At the ML-r2SCAN+D3 level, amorphous Ge₀.₂₄As₀.₁₂Te₀.₆₄ (remark: a learned potential made the glass) shows a formation energy per atom of 0.1 eV atom⁻¹.

At the ML-r2SCAN+rVV10 level, La6YSe8 (Fm-3m) shows an estimated energy band gap of 0.0 eV.